According to ML-r²SCAN, the crystalline Nb3Mo/amorphous HfO2 interface, interfacial oxygen 7 nm⁻² (remark: a learned potential made the glass; this method failed a lab check) has an effective work function of 4.2 eV.
According to ML-r²SCAN, BeRu on amorphous Al2O3 (remark: a learned potential made the glass; this method failed a lab check) has an effective work function of 4.2 eV.
At the ML-r²SCAN level, the crystalline ScAuC2/amorphous HfO2 interface, interfacial oxygen 2 nm⁻² (remark: a learned potential made the glass; this method failed a lab check) shows an effective work function of 4.0 eV.
According to ML-r²SCAN, crystalline Hf3MoN4 on amorphous Al2O3 with 2 O/nm² between them (remark: a learned potential made the glass; this method failed a lab check) has an effective work function of 3.9 eV.
At the ML-r²SCAN level, the AgTi/amorphous ZrO2 interface, interfacial oxygen 2 nm⁻² (remark: a learned potential made the glass; this method failed a lab check) shows an effective work function of 3.7 eV.
At the ML-r²SCAN level, the Nb3Zr/amorphous HfO2 interface (remark: a learned potential made the glass; this method failed a lab check) shows an effective work function of 3.6 eV.
According to ML-r²SCAN, the IrMg/amorphous Al2O3 interface, interfacial oxygen 7 nm⁻² (remark: a learned potential made the glass; this method failed a lab check) has an effective work function of 4.1 eV.
According to ML-r²SCAN, the crystalline YZrN2/amorphous ZrO2 interface (remark: a learned potential made the glass; this method failed a lab check) has an effective work function of 3.4 eV.
According to ML-r²SCAN, the InZr/amorphous SiO2 interface (remark: a learned potential made the glass; this method failed a lab check) has an effective work function of 4.0 eV.
According to ML-r²SCAN, NbSi on amorphous ZrO2 (remark: a learned potential made the glass; this method failed a lab check) has an effective work function of 4.0 eV.
At the ML-r²SCAN level, the AlMo/amorphous HfSiO4 interface (remark: a learned potential made the glass; this method failed a lab check) shows an effective work function of 4.0 eV.
At the ML-r²SCAN level, the PtTi/amorphous HfO2 interface, interfacial oxygen 4.5 nm⁻² (remark: a learned potential made the glass; this method failed a lab check) shows an effective work function of 4.1 eV.
According to ML-r²SCAN, Mg3Ru on amorphous HfSiO4 (remark: a learned potential made the glass; this method failed a lab check) has an effective work function of 3.7 eV.
According to ML-r²SCAN, the AlTi/amorphous HfO2 interface, interfacial oxygen 4.5 nm⁻² (remark: a learned potential made the glass; this method failed a lab check) has an effective work function of 3.7 eV.
At the ML-r²SCAN level, the SbCu/amorphous Al2O3 interface (remark: a learned potential made the glass; this method failed a lab check) shows an effective work function of 4.6 eV.
According to ML-r²SCAN, the Si3Zr/amorphous SiO2 interface (remark: a learned potential made the glass; this method failed a lab check) has an effective work function of 4.2 eV.
At the ML-r²SCAN level, the Hf3In/amorphous ZrO2 interface (remark: a learned potential made the glass; this method failed a lab check) shows an effective work function of 3.7 eV.
According to ML-r²SCAN, the Lu3Al/amorphous HfSiO4 interface (remark: a learned potential made the glass; this method failed a lab check) has an effective work function of 3.7 eV.
According to ML-r²SCAN, Sb3W on amorphous HfO2 (remark: a learned potential made the glass; this method failed a lab check) has an effective work function of 4.7 eV.
According to ML-r²SCAN, the In3Co/amorphous SiO2 interface (remark: a learned potential made the glass; this method failed a lab check) has an effective work function of 4.1 eV.
According to ML-r²SCAN, the Zn3Al/amorphous Al2O3 interface (remark: a learned potential made the glass; this method failed a lab check) has an effective work function of 3.7 eV.
At the ML-r²SCAN level, ReY on amorphous ZrO2 (remark: a learned potential made the glass; this method failed a lab check) shows an effective work function of 3.5 eV.
According to ML-r²SCAN, the CdW/amorphous HfO2 interface (remark: a learned potential made the glass; this method failed a lab check) has an effective work function of 3.8 eV.
At the ML-r²SCAN level, the crystalline NbTiC2/amorphous HfSiO4 interface (remark: a learned potential made the glass; this method failed a lab check) shows an effective work function of 4.4 eV.